Surrogate-model predictions for known or invented materials (not calculations):

With ML-r²SCAN, we obtain for K3Rb18V4Bi11O40 (R-3m) an elastic constant C11 of 78 GPa.
With ML-r²SCAN, we obtain for orthorhombic Ho3Cu4Ge4 (Immm, No. 71) an elastic constant C11 of 204 GPa.
Calculations on tetragonal ordered TaMnTe1.6S2.4 (P4/nmm, No. 129) with ML-r2SCAN+rVV10 yield an elastic constant C11 of 99 GPa.
Calculations on rhombohedral Sr14Sb3Ge12 (R3, No. 146) with ML-r2SCAN+rVV10 yield an elastic constant C11 of 81 GPa.
Calculations on BaZnP2O7 (P-1) with ML-r²SCAN yield an elastic constant C11 of 118 GPa.
With ML-r2SCAN+U, we obtain for orthorhombic GeFe(PO4)2 (Pmn21, No. 31) an elastic constant C11 of 130 GPa.
Calculations on orthorhombic ordered Zn0.5Cd0.5PdO3 (Cmmm, No. 65) with ML-r²SCAN yield an elastic constant C11 of 333 GPa.
With ML-r²SCAN, we obtain for cubic Ca3Ag4Al4 (I-43m, No. 217) an elastic constant C11 of 81 GPa.
Calculations on tetragonal Nb3Co20Sn6 (P-4m2, No. 115) with ML-r²SCAN yield an elastic constant C11 of 281 GPa.
With ML-r²SCAN, we obtain for ScRh4MgAl2 (P4/mmm) an elastic constant C11 of 302 GPa.
Calculations on trigonal SrScZn2In2 (P3m1, No. 156) with ML-r²SCAN yield an elastic constant C11 of 129 GPa.
With ML-r²SCAN, we obtain for tetragonal ScAl8Ga8Pt7 (P4/nmm, No. 129) an elastic constant C11 of 190 GPa.
Calculations on rhombohedral Sc7Co4B7 (R3c, No. 161) with ML-r²SCAN yield an elastic constant C11 of 261 GPa.
With ML-r²SCAN, we obtain for Ti2InSi3 (Amm2) an elastic constant C11 of 251 GPa.
With ML-r²SCAN, we obtain for cubic Ni2FeSb (Fm-3m, No. 225) an elastic constant C11 of 184 GPa.
Calculations on monoclinic GaV2Se4 (C2/m, No. 12) with ML-r2SCAN+rVV10 yield an elastic constant C11 of 82 GPa.
Calculations on tetragonal LaAg4Al2 (I4/mmm, No. 139) with ML-r²SCAN yield an elastic constant C11 of 144 GPa.
Calculations on orthorhombic Li2CdNb2O7 (Cmcm, No. 63) with ML-r²SCAN yield an elastic constant C11 of 258 GPa.
Calculations on tetragonal Ag6CrGeO8 (I41/amd, No. 141) with ML-r²SCAN yield an elastic constant C11 of 119 GPa.
Calculations on tetragonal C14H4N2O8Cd2 (P42/mnm, No. 136) with ML-r2SCAN+rVV10 yield an elastic constant C11 of 56 GPa.
With ML-r²SCAN, we obtain for orthorhombic ordered SrAl0.75In0.25O3 (Ima2, No. 46) an elastic constant C11 of 233 GPa.
Calculations on triclinic Cs2CaV2O7 (P-1, No. 2) with ML-r²SCAN yield an elastic constant C11 of 60 GPa.
Calculations on orthorhombic CH4N3K (Pnma, No. 62) with ML-r2SCAN+rVV10 yield an elastic constant C11 of 47 GPa.
With ML-r²SCAN, we obtain for monoclinic HfPd2Au2 (C2/m, No. 12) an elastic constant C11 of 248 GPa.